# Output of a DFT surrogate (not calculations)

| crystal | symmetry | functional | interband ε2 (5 eV) |
|---|---|---|---|
| orthorhombic Mg16Al6Ru7Au5 | Amm2 | ML-DFT-r2SCAN | 6.79 |
| orthorhombic Ni8Ca2Al | Immm | ML-DFT-r2SCAN | 5.40 |
| Ca2RhPt3Si4 | Pmmm | ML-DFT-r2SCAN | 6.55 |
| monoclinic Ca3Al3As | P2_1/m | ML-DFT-r2SCAN | 5.69 |
| tetragonal ordered Ta0.5Nb0.5Pd3 | P4/mmm | ML-DFT-r2SCAN | 8.39 |
| monoclinic Nb3Mn8Zn | Cm | ML-DFT-r2SCAN | 10.2 |
| tetragonal Ti4Mn2Cu3N3 | P4/mmm | ML-DFT-r2SCAN | 8.9 |
| rhombohedral Y8Mg2Al5Pd12 | R-3m | ML-DFT-r2SCAN | 6.72 |
| CrSi | P4/nmm | ML-DFT-r2SCAN | 15.7 |
| monoclinic ZnAl6S5 | C2/m | ML-DFT-r2SCAN | 5.85 |
| SmYAsTe | R3m | ML-r2SCAN+rVV10 | 9.8 |
| Sc22GeSb5Se9 | F-43m | ML-DFT-r2SCAN | 7.77 |
| Y2IrPdC | P4/mmm | ML-DFT-r2SCAN | 6.61 |
| tetragonal YCrMnSi2 | I-4m2 | ML-DFT-r2SCAN | 8.7 |
| In2La3 | R-3m | ML-DFT-r2SCAN | 6.01 |
| tetragonal Th2Rh3AgBi4 | P-4m2 | ML-DFT-r2SCAN | 9.9 |